Within ML-r²SCAN, Ga1 Lu1 O4 Zn1 (10-14) [R3m, No. 160] is found to have a surface energy of 1.27 J m⁻².
Within ML-r²SCAN, Be2 Tc2 Te5 (02-27) [R-3, No. 148] is found to have a surface energy of 0.26 J m⁻².
tristrontium diarsenate (001) [P-1, No. 2] was studied in ML-r²SCAN, where its surface energy equals 0.63 J m⁻².
The (001) surface of LaScF2Cl4 [Amm2] was studied in ML-r²SCAN, where its surface energy equals 0.06 J m⁻².
Within ML-GGA-PBEsol, the (10-1) surface of YTi5N3 [C2/m] is found to have a surface energy of 2.03 J m⁻².
Within ML-r²SCAN, Mo1 Pd6 Zr1 (01-14) [P-3m1, No. 164] is found to have a surface energy of 1.77 J m⁻².
Within ML-r²SCAN, Co1 Li1 Si2 (331) [Fm-3m, No. 225] is found to have a surface energy of 0.64 J m⁻².
Within ML-r²SCAN, Al1 N1 O3 Re1 Zn1 (110) [P-4m2, No. 115] is found to have a surface energy of 1.73 J m⁻².